Estimates from a network trained on simulations for materials that may not exist (not first-principles results).

amorphous Hf0.89Y0.11O0.893N0.701 / ML-r²SCAN with HSE06's shift (remark: a learned potential made the glass; this method failed a lab check) / estimated Tauc optical gap: 3.3 eV
Pt3Co on a-Al2O3, with 2 O/nm² at the interface / ML-DFT-r2SCAN (remark: a learned potential made the glass; this method failed a lab check) / EWF: 5.6 eV